Estimates for ideal, clean interfaces

Compound; Functional; Remark; Separation work [J/m²]
Pd(001) on ZrC(110) (rock salt structure); surrogate r²SCAN+rVV10; this method has passed no lab check, and failed one on pairs that react; 4.26
Ag(001) coating on ReB₂(10−10) (rhenium diboride type); surrogate r²SCAN+rVV10; this method has passed no lab check, and failed one on pairs that react; 2.98